Estimates, from a fitted model

Columns: ML-estimated band gap [electron volts]; ML-estimated thermal conductivity [W/(m K)]; ML-estimated volume per atom [Å³ per atom]; ML-estimated Debye temperature θ_D [kelvin]
La2ZrTe5, 0.37, 1.01, 29.8, 210
MnInAgSe3, 1.82, 0.76, 26.4, 180
Gd1.6Yb0.4O3 [C2/m], 4.35, 3.51, 14.82, 380
KZn4Ga5Se12, 2.39, 1.69, 24.6, 230
monoclinic Cu2CdSnSTe3 [Cm], 0.86, 1.45, 27.0, 200
Ca3Ho2(PS4)4, 2.97, 1.17, 22.6, 280
Mn6Pb3O11F2, 1.84, 1.80, 12.33, 340
Ba2AsSbSe4.97Te0.03, 1.35, 0.482, 30.0, 190
Hf0.005Fe1.995O3, 2.17, 10.6, 10.08, 580
EuBi2SiS4, 1.31, 0.78, 25.2, 190
Ba2SiH6O, 3.33, 1.62, 13.86, 290
Hf0.83Sn0.5Ge0.5Te4, 0.41, 0.73, 30.2, 170
Cs0.8Li0.2Br, 6.75, 0.50, 37.9, 140
Sr2FeOsO6, 1.14, 3.82, 12.23, 410
Al0.99In0.01As, 2.21, 44.1, 22.7, 390
caesium tribromide, 2.53, 0.390, 38.1, 99
CaCu3Se12Ti4, 0.19, 0.85, 21.0, 250
In2Te3Ga, 0.46, 0.88, 30.0, 170
Y1.5Sc0.5ZnSe4, 1.57, 1.61, 25.4, 250
EuScCuSe3, 1.40, 1.28, 22.3, 240
Na3Ga0.25La0.75S3, 3.32, 1.25, 23.2, 300
BaTa2P2O11, 4.03, 2.75, 14.31, 400
Tb3InFeO7, 2.21, 2.17, 13.27, 390
Ba2SmGaS5, 3.00, 0.95, 26.0, 260